Rough figures, taken from calculations and perturbed at random

approximate HSE06 gives the As_C–Sn_C complex in C [Fd-3m] (remark: As_C–Sn_C(0) may not be converged) an E_bind (neutral defects, > 0 is attractive) of -2.49 eV.